{"compound": "La14Cu3Ir3", "space_group": "P63mc", "method": "ML-PBEsol", "predicted band gap Eg [eV]": 0.00}
{"compound": "AlZn5Au4", "space_group": "C2/m", "method": "ML-r2SCAN", "direction-averaged coefficient of linear thermal expansion (CLTE) at 300 K [10⁻⁶/K]": 18.3}
{"compound": "BeTe", "space_group": "F-43m", "system": "interstitial Be", "method": "ML-HSE06", "remark": "further charges may be stable", "(+1/0) thermodynamic transition level above the valence band edge [eV]": 1.83}
{"compound": "Nb3Pb/4H-SiC(000-1) Schottky junction", "method": "ML-r2SCAN with HSE06 band edges", "remark": "this method failed a lab check", "electron injection barrier [eV]": 1.75}
{"compound": "In0.625Ga0.375Sb/In0.25Al0.75As0.375Sb0.625 on AlAs0.25Sb0.75(001)", "method": "ML-HSE06 + SOC", "remark": "this method failed a lab check", "conduction band offset ΔEc (positive if lower in the first layer) [eV]": 0.50}
{"compound": "PtMo4Nb5", "space_group": "P4/mmm", "method": "ML-r2SCAN", "ħω_p [eV]": 4.77}
{"compound": "Nb2Hg2O7", "space_group": "Fdd2", "method": "ML-r2SCAN", "shear modulus [GPa]": 48.8}
{"compound": "Ag5LaBa2S6", "space_group": "C2/m", "system": "Eu_La defect, optimal growth conditions for forming the defect", "method": "ML-r2SCAN with HSE06 band edges", "remark": "further charges may be stable", "energy of defect formation with the Fermi level at the gap centre [eV]": -0.08}
{"compound": "ordered In0.5Ga0.5As", "space_group": "I-42d", "system": "Zn_i defect, optimal growth conditions for forming the defect", "method": "ML-r2SCAN+rVV10 with HSE06 band edges", "remark": "further charges may be stable", "energy of defect formation with the Fermi level at the gap centre [eV]": 1.59}
{"compound": "CuRhLaSi2", "space_group": "I-4m2", "system": "Vac_Rh× defect, at the Rh-rich extreme", "method": "ML-r2SCAN", "E_f [eV]": 2.09}
{"compound": "Ga2Mg15Ba2", "space_group": "C2/m", "system": "Vac_Mg× defect, at the Mg-rich extreme", "method": "ML-r2SCAN+rVV10", "E_f [eV]": 0.86}
{"compound": "amorphous (TiO2)0.64(BaO)0.36", "method": "ML-r2SCAN+rVV10", "remark": "a learned potential made the glass", "material density [g cm⁻³]": 4.50}
{"compound": "La7S10", "space_group": "I-4", "system": "(101) surface", "method": "ML-BEEF-vdW, on RPBE's structures", "BEEF-vdW hydrogen adsorption energy E_ads [eV]": -0.67}
{"compound": "amorphous SiO2/HfO2 stack with an oxide layer whose cations are 75% aluminum and 25% rubidium", "method": "ML-r2SCAN", "remark": "a learned potential made the glass; this method failed a lab check; the HfO2 is largely crystalline", "ΔVT [V]": -0.569}
{"compound": "Sr3GeO", "space_group": "P6_3/mmc", "system": "(10-11) surface, from the bulk band edges", "method": "ML-r2SCAN", "ionization energy [eV]": 2.46}
{"compound": "GaCdMgLiO4", "space_group": "Pc", "method": "ML-r2SCAN", "predicted band gap Eg [eV]": 2.64}